ML estimates (not simulated directly).

- tetragonal GeZr3O8 [#121]: ML-r²SCAN Debye characteristic temperature from the first moment of the phonon spectrum 754 K
- tetragonal ordered Mg0.2Zn0.8Se [#119]: ML-r²SCAN Debye characteristic temperature from the first moment of the phonon spectrum 310 K
- ScPtGe [P63mc]: ML-r²SCAN Debye characteristic temperature from the first moment of the phonon spectrum 292 K
- orthorhombic NaH24C12N5O6 [#24]: ML-r2SCAN+rVV10 Debye characteristic temperature from the first moment of the phonon spectrum 2153 K
- K4CuSn3Se4 [I-4]: ML-r2SCAN+rVV10 Debye characteristic temperature from the first moment of the phonon spectrum 206 K
- tetragonal gallium molybdenum oxide (Ga3MoO6) [#131]: ML-r²SCAN Debye characteristic temperature from the first moment of the phonon spectrum 731 K
- hexagonal BaMg5 intermetallic [#191]: ML-r²SCAN Debye characteristic temperature from the first moment of the phonon spectrum 290 K
- trigonal Ag2SrSiSe2S2 [#164]: ML-r2SCAN+rVV10 Debye characteristic temperature from the first moment of the phonon spectrum 322 K
- MgHg2ZnSe4 [I-4]: ML-r2SCAN+rVV10 Debye characteristic temperature from the first moment of the phonon spectrum 265 K
- K8CeO6 [R-3]: ML-r²SCAN Debye characteristic temperature from the first moment of the phonon spectrum 380 K
- Na2TiO3 [C2/c]: ML-r²SCAN Debye characteristic temperature from the first moment of the phonon spectrum 660 K
- NaCl-type gadolinium monoarsenide: ML-r²SCAN Debye characteristic temperature from the first moment of the phonon spectrum 250 K